Compound	Space group	System	Theory	Remark	Result
Y2Co10CuPt	P4/nmm	-	ML-r²SCAN	-	shear modulus 55 GPa
(112)-oriented tetragonal RhAg₂ surface	I4/mcm, No. 140	-	ML-r²SCAN	-	work function 4.52 eV
ZnO(0001̄) with a Ca₅Au₃ overlayer	-	-	ML-r2SCAN with HSE06 band edges	this method failed a lab check	electron barrier -0.05 eV
orthorhombic Y₂MnAlO₅	Ima2, No. 46	T/K = 300	ML-r2SCAN+U	-	isotopically pure lattice thermal conductivity 3.6 W/(m K)
hexagonal TaVCuPd₆S₇	P6̄2m, No. 189	-	ML-r2SCAN, quasi-harmonic to first order	-	mean linear thermal expansion at 300 K by r2SCAN 10.1 10⁻⁶/K
rhombohedral Cu₃TaSeS₃	R3m, No. 160	Mn-for-Cu substitution	an ML model of the study of a defect (r2SCAN, against HSE06's band edges)	further charges may be stable	defect's formation energy in mid-gap, under the growth that favours it 0.82 eV
amorphous Si3Se73Te24	-	-	ML-r2SCAN+rVV10	a learned potential made the glass	Young's modulus 13.9 GPa
tetragonal GaTiO₃F	P4₂/m, No. 84	-	ML-r²SCAN	-	hole mass 2.43 m_e
tetragonal Li₁₂Ta₃MnCr₃O₁₉	I4̄, No. 82	-	ML-r2SCAN+U+rVV10	-	energy of formation -2.55 eV per atom
cubic europium(III) fluoride (EuF₃)	Pm3̄m, No. 221	(100) slab, from the bulk band edges	ML-HSE06	-	ionization potential 10.22 eV
Pm-3m SmRh(100) on P21/c Ba2TiO4(10-1)	-	-	ML-r2SCAN+rVV10	this method failed a lab check	work of separation 1.49 J/m²
Se₆₂As₂₃S₁₅ glass	-	-	ML-r2SCAN+D3	a learned potential made the glass	estimated gap without tail states 1.68 eV
TaC on SiGe(110)	-	-	ML-r2SCAN with HSE06 band edges	this method failed a lab check	electron barrier 0.60 eV
cubic NaF(100) covered by cubic PbTe(111), coincidence cell 2	-	-	ML-r2SCAN+rVV10 with HSE06 band edges	-	valence offset (film less substrate) 4.60 eV
orthorhombic La₃SmSn₄O₁₄	Imm2, No. 44	-	ML-HSE06	4f levels left out	estimated band gap 4.37 eV
Tl(0001)/LaPO₄(001) (monazite structure) interface	-	-	ML-r2SCAN+rVV10	this method failed a lab check	work of separation 0.41 J/m²